KLi2BP2O8 (space group P-1) by ML-HSE06 -> reflectance below the gap 0.0436